* La4Sc4In5Fe3Ni12 in P6/mmm, No. 191: ML-r2SCAN ρ·λ 25.5 ×10⁻¹⁶ Ω m²